Estimated by a model fitted to DFT

Formula & Method & Remark & Ideal work of separation [J m⁻²] \\
\hline
film of orthorhombic RuB$_2$(100) on tetragonal Ba$_2$ZnN$_2$(101) & ML-estimated r2SCAN+rVV10 & this method failed a lab check: work of separation & 0.94 \\
Cmc21 Si2N2O(100) on R-3m Ba3V2O8(0001) & ML-estimated r2SCAN+rVV10 & - & 0.79 \\
Imm2 Cu2GeTe3(101) on P4/mmm CuAu(101) & ML-estimated r2SCAN+rVV10 & - & 1.42 \\
film of hexagonal MoN(10$\bar{1}$0) on hexagonal TaS$_2$(0001) & ML-estimated r2SCAN+rVV10 & - & 1.33 \\
Pbcn Mo2C(111) on P4/nmm Ba2OTe(001) & ML-estimated r2SCAN+rVV10 & this method failed a lab check: work of separation & 1.17 \\
I4/mmm Na2HgO2(001) on I-42m Cu2HgGeS4(001) & ML-estimated r2SCAN+rVV10 & - & 0.42 \\
film of cubic PrB$_6$(111) on orthorhombic SrSn(010) & ML-estimated r2SCAN+rVV10 & - & 0.92 \\
P63/mmc C(0001) on Pm-3m YPd3(100) & ML-estimated r2SCAN+rVV10 & - & 0.73 \\
film of orthorhombic Pt$_2$Ge$_3$(100) on tetragonal MnPd(110) & ML-estimated r2SCAN+rVV10 & - & 2.71 \\
P6/mmm AlB2(10-12) on C2/m Ta2Te3(20-1) & ML-estimated r2SCAN+rVV10 & - & 0.7 \\
film of tetragonal MgF$_2$(100) on tetragonal SnO$_2$(100) & ML-estimated r2SCAN+rVV10 & - & 0.75 \\
film of cubic BaMoO$_3$(100) on ilmenite-type CaSnO$_3$(0001) & ML-estimated r2SCAN+rVV10 & this method failed a lab check: work of separation & 1.28 \\
film of tetragonal Bi$_2$O$_2$Se(103) on cubic Rb$_2$Se(110) & ML-estimated r2SCAN+rVV10 & - & 0.56 \\
P6/mmm YCu5(0001) on Pmmn Cu3Al(100) & ML-estimated r2SCAN+rVV10 & - & 3.25 \\
film of cubic LaRh$_2$(111) on pyrite-type PdSb$_2$(111) & ML-estimated r2SCAN+rVV10 & - & 2.85 \\
film of C49 ZrSi$_2$(001) on rhombohedral Th$_3$N$_4$(01$\bar{1}$5) & ML-estimated r2SCAN+rVV10 & this method failed a lab check: work of separation & 1.48 \\
film of monoclinic Ba$_3$As$_{14}$(010) on half-Heusler VFeSb(110) & ML-estimated r2SCAN+rVV10 & - & 1.92 \\
P63/mmc Tl(10-10) on P-31m Li2ZrF6(10-10) & ML-estimated r2SCAN+rVV10 & this method failed a lab check: work of separation & 0.21 \\
film of rhombohedral LaCuO$_3$(01$\bar{1}$2) on cubic SiGe(110) & ML-estimated r2SCAN+rVV10 & this method failed a lab check: work of separation & 4 \\
film of orthorhombic NiGe(011) on monoclinic AlWO$_4$(20$\bar{1}$) & ML-estimated r2SCAN+rVV10 & this method failed a lab check: work of separation & 0.72 \\
film of tetragonal MoSi$_2$(001) on tetragonal Nb$_3$Si(100) & ML-estimated r2SCAN+rVV10 & - & 3.9 \\
Bi(0001)/B-terminated aluminium diboride-structured TiB$_2$(0001) stack & ML-estimated r2SCAN+rVV10 & this method has passed no lab check, and failed one on pairs that react & 1.44 \\
film of α-Pt$_2$Si(101) on rhombohedral CuAlO$_2$(01$\bar{1}$2) & ML-estimated r2SCAN+rVV10 & this method failed a lab check: work of separation & 0.98 \\
film of bcc K(110) on tetragonal NbPd$_3$(112) & ML-estimated r2SCAN+rVV10 & - & 1.26 \\